Machine-learning estimates (not first-principles results)

| crystal | symmetry | case | method | remark | result |
|---|---|---|---|---|---|
| tetragonal SnYGe₂ | P4/mmm | - | ML-r²SCAN | - | plasma frequency 7.86 eV |
| C18H16N4O2S | P1 | - | ML-HSE | - | estimated band gap 3.44 eV |
| Ba16Mn9Au3S4 | Pm | - | ML-r²SCAN | - | bulk elastic modulus 22.3 GPa |
| CoAl(110) on CaCO3(10−14) (calcite structure) | - | - | ML-r2SCAN+rVV10 | this method failed a lab check | work of interfacial separation per unit area 0.62 J m-2 |
| Pb₀.₅Ba₀.₅ZrO₃/PbHfO₃, strained to NdScO₃ (001) | - | - | an ML model of a dielectric-dependent hybrid+SOC | this method failed a lab check | VBM of Ba₀.₅Pb₀.₅ZrO₃ relative to PbHfO₃ -0.15 eV |
| monoclinic RuBa₂I₈ | C2/m | - | ML-r2SCAN+U+rVV10 | - | ΔHf -1.11 eV atom⁻¹ |
| Sc2Ir3Ga5 | Cmc21 | (100) surface | ML-r²SCAN | - | surface energy γ 1.49 J m-2 |
| rhombohedral VZrPbAgO₆ | R3m | - | ML-G0W0 with spin-orbit coupling | - | estimated band gap 2.91 eV |
| cubic Zn₄S₃Se | P4̄3m | - | ML-r2SCAN and r2SCAN+rVV10 | - | static dielectric constant 8.8 |
| Cd(0001) on a ZrO₂(001) (baddeleyite structure) substrate | - | - | ML-r2SCAN+rVV10 with HSE06 band edges | - | n-type SBH 0.91 eV |
| orthorhombic GaY₃OS₅(210) slab | Pnma | - | ML-r²SCAN | - | valence band maximum below the vacuum level 5.80 eV |
| Ti₃C₂Cl₂/1L-GaTe junction | - | - | ML-r2SCAN+rVV10 | - | energy per unit area to separate the interface into unrelaxed slabs 0.21 J m-2 |
| Os(0001) on TiO2-ended SrTiO3(001) (cubic perovskite structure) | - | - | ML-r2SCAN+rVV10 | this method failed a lab check | work of interfacial separation per unit area 1.76 J m-2 |
| tetragonal InSb₂P₃S₁₂ | I4̄ | - | ML-r2SCAN+rVV10 | - | mean κ_lat at 300 K with no phonon–isotope scattering (r2SCAN phonon BTE) 0.70 W/m-K |
| orthorhombic K₂Se₃ (dipotassium triselenide) | Cmc2₁ | - | ML-HSE | - | optical dielectric constant 5.17 |
| hexagonal Ta₄RhS₈ | P6₃/mmc | (Rh_Ta + Ta_Rh) defect complex, charge: 0 | ML-r²SCAN | - | defect formation energy E_form of a closely spaced antisite pair 2.47 eV |